Surrogate-model predictions

At the ML-estimated r²SCAN+rVV10 level, Pnma MoGe2(101) with an Im-3m K(100) overlayer shows a W_sep of 1.25 J m⁻².
At the ML-estimated r²SCAN+rVV10 level, Pm-3n Mo3Ge(100) with a P-31c Ti6O(10-10) overlayer shows a W_sep of 4.86 J m⁻².